Provenance: each value below was estimated by a machine-learned model emulating the named method, and none was calculated or measured. Some random noise has been added.

The ML-HSE06 value of the interstitial binding energy (relative to the existing neutral cluster and a distant neutral interstitial, positive if bound) for the S_i defect held at a vacancy decorated with four Mg on adjacent substitutional sites in Ge (Fd-3m) is 5.43 eV.
System: an extra Cl atom between lattice sites attached to a single P4V defect in germanium; functional: ML-HSE06; interstitial binding energy (relative to the existing neutral cluster and a distant neutral interstitial, positive if bound): 1.94 eV.
According to ML-HSE06, the sequential binding energy (energy with which the preformed neutral cluster holds one further neutral interstitial) for a single N3V defect in Si after capturing one Mo atom in an interstitial position equals about 1.5 eV.
Property: overall cluster binding energy (all species neutral, positive when more stable than the fully separated parts); system: a dopant-vacancy complex of composition ZnMg3V in Si (Fd-3m); ML-HSE06 value: 6.3 eV.
System: Si containing a substitutional Ge atom and Mn at an interstitial site as nearest neighbours; functional: ML-HSE06; pairing energy (isolated neutral defects minus neutral pair, positive if bound): 0.24 eV.
The value we adopt for the ML-HSE06 pairwise binding energy of silicon with an extra S atom between lattice sites sitting right next to the Y_Si substitutional defect (remark: all defects neutral) is 2.46 eV.
Method: ML-HSE06; property: interstitial detachment energy (cost of moving the added interstitial far from the cluster, all species neutral); structure: the defect in Ge made by adding interstitial Ta to a complex of one vacancy and four Mg on adjoining lattice sites; value: 2.36 eV.
We consider C at a site normally held by Ge with substitutional Ta on the Si site as its nearest neighbour in SiGe, ordered as zinc blende (the real alloy is random) (remark: all defects neutral), for which the ML-HSE06 binding energy is 1.6 eV.
In the case of Sb at a site normally held by Ge and Ba substituting for Ge side by side in SiGe (F-43m), the association energy (energy released on pairing, with all species neutral) from ML-HSE06 is 0.9 eV.
In the case of the dopant-decorated vacancy As3V in silicon after capturing an interstitial Li atom, the capture energy (drop in energy on adding one neutral interstitial to the neutral cluster) from ML-HSE06 is 2.05 eV.
Applied to the C_i defect added to a vacancy with two Mg on neighbouring lattice sites in germanium, ML-HSE06 gives the neutral-interstitial binding energy as 3.9 eV.
According to ML-HSE06, the trap binding energy (last interstitial only, all species neutral, positive if trapped) for one Co atom in an interstitial position trapped by the vacancy-centred Bi2V cluster in silicon equals 2.1 eV.
With exchange and correlation described by ML-HSE06, the binding energy of the added interstitial for a dopant-vacancy complex of composition As3V in silicon with interstitial Mo attached (remark: all defects neutral) is 2.1 eV.
With the ML-HSE06 functional, the full dissociation energy (cost of separating the cluster into a vacancy and individual dopants, all neutral) for a dopant-vacancy complex of composition SnBi3V in germanium works out to about 5.2 eV.
The ML-HSE06 value of the binding energy (separated minus paired, all defects neutral) for interstitial Pt adjacent to a single Li interstitial in Ge (Fd-3m) is about 1.2 eV.
The entry for the complex formed when a single Al interstitial joins a vacancy whose nearest neighbours include three Al in Ge (Fd-3m) records the ML-HSE06 capture energy (drop in energy on adding one neutral interstitial to the neutral cluster) as about 3.1 eV.
Using ML-HSE06, we find that the pairwise binding energy for Ge containing the Be-on-Ge substitution and a substitutional F atom as nearest neighbours (remark: all defects neutral) is 1.57 eV.
